ML-r2SCAN+rVV10 with HSE06 band edges predicts that a Fm-3m BaS(100)/Fd-3m ZnAl2O4(110) heterostructure has a valence band offset Ev(film) − Ev(substrate) of 2.11 eV.
ML-r2SCAN+rVV10 with HSE06 band edges gives I4/mmm SnF4(001) on I4/mmm Bi2O2Se(112) a valence band offset Ev(film) − Ev(substrate) of -5.33 eV.
ML-r2SCAN+rVV10 with HSE06 band edges gives a Fm-3m KCl(100)/R-3 CaSnO3(10-14) heterostructure a valence band offset Ev(film) − Ev(substrate) of -0.52 eV.
ML-r2SCAN+rVV10 with HSE06 band edges gives a P21/c TaON(100)/P-4m2 InGaAs2(100) [zincblende (110)] heterostructure a valence band offset Ev(film) − Ev(substrate) of -2.38 eV.
ML-r2SCAN+rVV10 with HSE06 band edges gives a P42/nmc ZrO2(001)/Ia-3 In2O3(100) heterostructure a valence band offset Ev(film) − Ev(substrate) of -0.81 eV.
ML-r2SCAN+rVV10 with HSE06 band edges gives a Pm-3m LaAlO3(110)/P4mm BaTiO3(110) heterostructure a valence band offset Ev(film) − Ev(substrate) of -0.05 eV.
ML-r2SCAN+rVV10 with HSE06 band edges gives Fm-3m LiBr(100) on Pm-3m BaSnO3(110) a valence band offset Ev(film) − Ev(substrate) of 0.85 eV.
ML-r2SCAN+rVV10 with HSE06 band edges predicts that P42/mnm FeGa3(111) on R-3c Ga2O3(0001) has a valence band offset Ev(film) − Ev(substrate) of 3.05 eV.
ML-r2SCAN+rVV10 with HSE06 band edges predicts that a F-43m GaAs(100)/Fd-3m Si(110) heterostructure has a valence band offset Ev(film) − Ev(substrate) of 0.06 eV.
ML-r2SCAN+rVV10 with HSE06 band edges gives a R-3m Sb2Te2Se(0001)/Fd-3m Si(111) heterostructure a valence band offset Ev(film) − Ev(substrate) of 0.32 eV.
ML-r2SCAN+rVV10 with HSE06 band edges predicts that a Fm-3m KH(100)/I-42d CuGaSe2(110) heterostructure has a valence band offset Ev(film) − Ev(substrate) of -0.71 eV.
ML-r2SCAN+rVV10 with HSE06 band edges predicts that P-3m1 MgI2(0001) on C2/c LuNbO4(010) has a valence band offset Ev(film) − Ev(substrate) of 1.72 eV.
ML-r2SCAN+rVV10 with HSE06 band edges gives a Pnma CaTiO3(001)/R-3m In4C3(0001) heterostructure, coincidence cell 2 a valence band offset Ev(film) − Ev(substrate) of -3.25 eV.
ML-r2SCAN+rVV10 with HSE06 band edges gives an Ia-3 Mg3P2(100)/Pnma SrY2O4(100) heterostructure a valence band offset Ev(film) − Ev(substrate) of 2.09 eV.
ML-r2SCAN+rVV10 with HSE06 band edges predicts that a R-3 CaPtF6(01-12)/R-3m Bi2Te3(0001) heterostructure has a valence band offset Ev(film) − Ev(substrate) of -3.63 eV.
ML-r2SCAN+rVV10 with HSE06 band edges predicts that P312 SrGeTeO6(0001) on P-3m1 Pr2O3(0001) (remark: 4f levels left out) has a valence band offset Ev(film) − Ev(substrate) of -0.70 eV.
ML-r2SCAN+rVV10 with HSE06 band edges gives a Fm-3m ZrO2(110)/I4/mmm Ca4P2O(001) heterostructure a valence band offset Ev(film) − Ev(substrate) of -3.17 eV.
ML-r2SCAN+rVV10 with HSE06 band edges gives a Pm-3m BaZrO3(100)/Cmc21 ZrGeTe4(010) heterostructure a valence band offset Ev(film) − Ev(substrate) of -1.70 eV.
ML-r2SCAN+rVV10 with HSE06 band edges gives Fd-3m Si(111) on F-43m ZnS(110) a valence band offset Ev(film) − Ev(substrate) of 1.80 eV.
ML-r2SCAN+rVV10 with HSE06 band edges gives a P-4m2 AlGaAs2(001) [zincblende (100)]/P3221 SiO2(10-10) heterostructure a valence band offset Ev(film) − Ev(substrate) of 3.57 eV.
ML-r2SCAN+rVV10 with HSE06 band edges predicts that Pm-3m BaSnO3(100) on Fm-3m MgSe(100) has a valence band offset Ev(film) − Ev(substrate) of -2.44 eV.
ML-r2SCAN+rVV10 with HSE06 band edges gives a Fm-3m KCl(100)/R-3c LaAlO3(10-14) heterostructure a valence band offset Ev(film) − Ev(substrate) of -0.78 eV.
ML-r2SCAN+rVV10 with HSE06 band edges gives I-4 ZnIn2Se4(100) on I4/mcm SrS2(001) a valence band offset Ev(film) − Ev(substrate) of -0.67 eV.
ML-r2SCAN+rVV10 with HSE06 band edges predicts that R-3m Ba2NF(0001) on F-43m InP(110) has a valence band offset Ev(film) − Ev(substrate) of 0.59 eV.